These calculated values have been blurred a little, so none is exact

Formula  Symmetry  Case  Method  Remark  Result
zinc-blende InP  -  1NN complex of a single H interstitial with substitutional N on the P site  approximate HSE06  -  binding energy when E_F lies at the conduction band's bottom 0.92 eV
bixbyite In2O3  Ia-3  first-neighbour pair formed by an extra O atom between lattice sites and the Hf_In substitutional defect  approximate HSE06  -  binding energy (positive if they attract) (between neutral defects) 1.35 eV
m-ZrO2  -  complex of F substituting for O and a missing O atom  approximate HSE06  -  complex binding energy, F_O(0) + v_O(-1) → F_O–v_O(-1) 0.42 eV
monoclinic HfO2  P21/c  S at an O site beside an Al atom occupying a Hf site  approximate HSE06  Al_Hf–S_O(+7) has rearranged away from the named sites; the host may rearrange around Al_Hf–S_O(+7); Al_Hf–S_O(+7) may not be converged; the host may rearrange around Al_Hf(+1); the host may rearrange around S_O(+6); S_O(+6) may not be converged; a level of Al_Hf–S_O may be missing  complex binding energy, Al_Hf(+1) + S_O(+6) → Al_Hf–S_O(+7) 3.34 eV